Rough figures, taken from calculations and perturbed at random

| Compound | Symmetry | System | Method | Remark | Result |
|---|---|---|---|---|---|
| α-Al2O3 | - | N_O-V_O complex | approximate HSE06 | - | binding energy in the neutral charge state 1.99 eV |
| β-Ga2O3 | - | substitutional Ca on the Ga site next to the C_O substitutional defect | approximate HSE06 | the host may rearrange around C_O–Ca_Ga(+3); C_O–Ca_Ga(+3) may not be converged | association energy for C_O(+4) + Ca_Ga(-1) → C_O–Ca_Ga(+3) 1.25 eV |
| α-quartz SiO2 | - | complex of Ga in place of one Si atom and a N atom occupying an O site | approximate HSE06 | - | binding energy at E_F = the conduction band's bottom -1.64 eV |
| wurtzite GaN | - | nearest-neighbor pair of a H_i interstitial and a C_N substitution | approximate HSE06 | - | binding energy (positive if they attract) (C_N(-1) + H_i(+1) → C_N–H_i(0)) 0.95 eV |
| hafnon (HfSiO4) | - | P_Si-V_Hf pair | approximate HSE06 | P_Si–v_Hf(-5) may not be converged; P_Si–v_Hf can rearrange into a lower defect; v_Hf(-4) may not be converged | binding energy of the pair in charge state -5 0.17 eV |
| 4H-SiC | P63mc | Mg substituting for Si paired with Mg substituting for Si at nearest-neighbour distance | approximate HSE06 | Mg_Si–Mg_Si can rearrange into a lower defect | binding energy (positive if they attract) (Mg_Si(-1) + Mg_Si(-1) → Mg_Si–Mg_Si(-2)) 0.2 eV |
| rhombohedral LaAlO3 | R-3c | nearest-neighbor pair of a missing O atom and N at an O site | approximate HSE06 | - | binding energy for N_O(-1) + v_O(0) → N_O–v_O(-1) 0.23 eV |
| bixbyite Y2O3 | - | N on O's site next to a vacancy of Y | approximate HSE06 | - | energy lowering upon pairing, N_O(+4) + v_Y(0) → N_O–v_Y(+4) 5.09 eV |
| zinc-blende GaP | F-43m | nearest-neighbor pair of Mg at a Ga site and Cd replacing a Ga atom | approximate HSE06 | - | pair binding energy (Cd_Ga(-1) + Mg_Ga(-1) → Cd_Ga–Mg_Ga(-2)) -0.42 eV |
| anatase TiO2 | I41/amd | Nb atom occupying a Ti site beside Al replacing a Ti atom | approximate HSE06 | - | pair binding energy at total charge +1 0.11 eV |
| wurtzite AlN | P63mc | nearest-neighbour pair of Si on the Al sublattice and Ca on the Al sublattice | approximate HSE06 | - | binding energy (positive if they attract) (Ca_Al(0) + Si_Al(+1) → Ca_Al–Si_Al(+1)) 0.48 eV |
| wurtzite ZnO | - | S atom occupying an O site paired with the Zn vacancy | approximate HSE06 | S_O–v_Zn can rearrange into a lower defect | binding energy for all-neutral constituents 2.36 eV |
| cubic Sc2O3 | - | F on the O site paired with substitutional Zr on the Sc sublattice | approximate HSE06 | - | association energy for F_O(0) + Zr_Sc(-1) → F_O–Zr_Sc(-1) 0.16 eV |
| germanium | - | complex of C on the Ge sublattice and a single Bi atom replacing Ge at nearest-neighbour separation | approximate HSE06 | - | binding energy at E_F = mid-gap 0.11 eV |
| 2H-WSe2 | - | empty Se lattice site immediately neighbouring the Mo_W substitutional defect | approximate HSE06 | - | binding energy when E_F lies at mid-gap -0.26 eV |
| fluorite CaF2 | - | O substituting for F paired with Y substituting for Ca | approximate HSE06 | - | binding energy associated with O_F(-1) + Y_Ca(+1) → O_F–Y_Ca(0) 1 eV |
| quartz-type GeO2 | - | Si on the Ge sublattice adjacent to Al on the Ge sublattice | approximate HSE06 | - | charge-conserving binding energy for Al_Ge(-1) + Si_Ge(0) → Al_Ge–Si_Ge(-1) 0.1 eV |
| cuprite (Cu2O) | - | zinc at a copper site beside a chlorine atom occupying an oxygen site | approximate HSE06 | the host may rearrange around Cl_O–Zn_Cu(-2); the host may rearrange around Cl_O(-1) | fixed-charge binding energy (q = -2) 1.13 eV |
| h-BN | - | B on N's site next to Si on B's site | approximate HSE06 | - | binding energy (positive if they attract) (between neutral defects) 1.93 eV |
| hexagonal La2O3 | P-3m1 | silicon atom occupying a lanthanum site paired with a vacancy on the oxygen site | approximate HSE06 | - | binding energy (positive if they attract) (Si_La(+1) + v_O(+1) → Si_La–v_O(+2)) 0.16 eV |
| monoclinic HfO2 | - | Sr_Hf-W_Hf complex | approximate HSE06 | the host may rearrange around Sr_Hf(0) | neutral-state association energy 5.09 eV |
| HfZrO4 | Pc | extra, interstitial hydrogen atom beside aluminum on the hafnium site, an ordered alloy | approximate HSE06 | - | complex binding energy for total charge +1 -0.04 eV |
| bixbyite In2O3 | Ia-3 | Al on In's site next to C on O's site | approximate HSE06 | Al_In–C_O(+6) may not be converged; C_O(+6) may not be converged | energy lowering upon pairing, Al_In(0) + C_O(+6) → Al_In–C_O(+6) 1.23 eV |
| zinc-blende GaAs | - | substitutional Si on the Ga site with B at a site normally held by Ga as its nearest neighbour | approximate HSE06 | - | binding energy (positive if they attract) (between neutral defects) 0.29 eV |
| β-Si3N4 | - | complex of Al in place of one Si atom and Mg replacing a Si atom | approximate HSE06 | - | reaction energy gain for Al_Si(0) + Mg_Si(-1) → Al_Si–Mg_Si(-1) 0.46 eV |
| InGaZnO4 | P2/m | extra H atom between lattice sites and a vacancy on the Zn sublattice side by side, an ordered alloy | approximate HSE06 | the host may rearrange around v_Zn(0) | neutral-state association energy 3.94 eV |
| bulk 2H-WS2 | - | vacancy left by a missing W atom paired with a single O atom replacing S at nearest-neighbour distance | approximate HSE06 | - | binding energy of the pair in charge state 0 0.44 eV |
| rock-salt MgO | - | N on O's site next to Na on Mg's site | approximate HSE06 | - | binding energy when E_F lies at mid-gap -0.22 eV |
| SiGe, ordered as zinc blende (the real alloy is random) | - | Sn substituting for Ge as a nearest neighbour of one F atom in an interstitial position | approximate HSE06 | Sn_Ge–F_i(0) may not be converged; Sn_Ge(0) can rearrange into a lower defect; F_i can rearrange into a lower defect | binding energy of the neutral pair 0.53 eV |
| silicon | - | Au_Si-Si_i complex | approximate HSE06 | Au_Si–Si_i(0) has rearranged away from the named sites | binding energy in the neutral charge state 2.92 eV |